Approximate values from a learned model for real and hypothetical materials (not simulated directly).

P63/mmc Hf(10-10) on I-42d CuInSe2(110)
functional: ML-r²SCAN+rVV10
remark: this method failed a lab check
work of separation: 2.66 J/m²

monoclinic Ca3Ge2Ni4 (No. 12)
functional: ML-DFT-r2SCAN
shear modulus: 32.2 GPa